Predictions of a model fitted to DFT for known or invented materials (not simulated directly).

crystal; symmetry; case; method; remark; result
NbMgO3; R-3; -; ML-HSE06; -; high-frequency dielectric constant ε∞ 5.15
ZnGa4As4S; R3m; Ge on Ga's site; ML-r²SCAN with HSE06 band edges; further charges may be stable; E(1+/0) - E_VBM 1.41 eV
amorphous Ge37As15Ga15Se21S12; -; -; an ML model of a learned potential; -; density ρ 4.57 g/cm3
LiTaO3(11-20) on top of trigonal SiO2(01-11); -; -; ML-r²SCAN+rVV10 with HSE06 band edges; -; band offset VBM(LiTaO3) − VBM(SiO2) 0.39 eV
SnMg2GeP4; I-4; N-on-Sn substitution (N_Sn); an ML model of the study of a defect (r²SCAN, against HSE06's band edges, with one trapped carrier's self-interaction removed); further charges may be stable; defect formation enthalpy at mid-gap EF under the growth conditions most favourable to the defect 3.69 eV
P-4m2 AlInP2(112) [zincblende (110)] on R-3 MgPdF6(01-12); -; -; ML-r²SCAN+rVV10; this method failed a lab check; ideal work of separation (W_sep) 2.30 J/m^2
BaSrZrSnN4; P2/m; -; ML-r2SCAN; -; static dielectric constant ε0 47.7
Gd2CdGa2O7; Pna21; -; ML-HSE06; -; high-frequency dielectric constant ε∞ 3.79